Estimated by a model fitted to DFT

Task: estimate the surrogate HSE06 result for Fe on Ga's site next to N on P's site in zinc-blende GaP [F-43m].
Answer: E_b (neutral defects, positive if bound) 0.21 eV

Q: What does ML-estimated HSE06 give for a nearest-neighbor Va_Hf–Be_i pair in ferroelectric orthorhombic hafnia?
A: The E_b (Va_Hf′′ + Be_i^•• ⇌ (Va_Hf–Be_i)^×, positive if bound) is 2.97 eV.

Task: estimate the surrogate HSE06 result for a nearest-neighbor Be_Ga–Va_In pair in IGZO [No. 10] (ordered alloy phase).
Answer: E_b (Be_Ga′ + Va_In′′′ ⇌ (Be_Ga–Va_In)′′′′, positive if bound) -0.89 eV

Q: What does estimated HSE06 give for a nearest-neighbor As_Si–Ge_Si pair in diamond cubic silicon?
A: The E_b (neutral defects, positive if bound) is -0.01 eV.